Estimates for ideal, clean interfaces

According to estimated r2SCAN+rVV10, CuAu3(111) on top of ScPd3(111) has a work per unit area to separate the interface into two free surfaces of 3.28 J m⁻². According to estimated r2SCAN+rVV10, Im-3m Ta(100) on Pnma ZrPtGe(001) has a work per unit area to separate the interface into two free surfaces of 4.25 J m⁻². At the estimated r2SCAN+rVV10 level, DyH2(111) on top of LaNi2(100) shows a work per unit area to separate the interface into two free surfaces of 1.77 J m⁻². At the estimated r2SCAN+rVV10 level, Re(0001) on top of YNi2(100) shows a work per unit area to separate the interface into two free surfaces of 3.88 J m⁻². According to estimated r2SCAN+rVV10, ZnO(10-10) on top of CuBSe2(110) has a work per unit area to separate the interface into two free surfaces of 0.65 J m⁻². According to estimated r2SCAN+rVV10, CsAgO(110) on top of MgNb2O6(100) has a work per unit area to separate the interface into two free surfaces of 1.26 J m⁻². According to estimated r2SCAN+rVV10, I4/m Nb5Te4(110) on R-3c Cr2O3(01-12) (remark: this method failed a lab check: work of separation) has a work per unit area to separate the interface into two free surfaces of 1.07 J m⁻². According to estimated r2SCAN+rVV10, MnAl(201) on top of Al(111) has a work per unit area to separate the interface into two free surfaces of 2.85 J m⁻². At the estimated r2SCAN+rVV10 level, CdP2(110) on top of hexagonal GaN(10-10) shows a work per unit area to separate the interface into two free surfaces of 1.09 J m⁻². At the estimated r2SCAN+rVV10 level, TiSi2(010) (Cmcm) on top of BaGeF6(11-20) (remark: this method failed a lab check: work of separation) shows a work per unit area to separate the interface into two free surfaces of 0.93 J m⁻². At the estimated r2SCAN+rVV10 level, PtTe(0001) on top of MnF2(110) (remark: this method failed a lab check: work of separation) shows a work per unit area to separate the interface into two free surfaces of 0.31 J m⁻². According to estimated r2SCAN+rVV10, NbIr3(111) on top of K2Pt(111) (remark: this method failed a lab check: work of separation) has a work per unit area to separate the interface into two free surfaces of 1.8 J m⁻².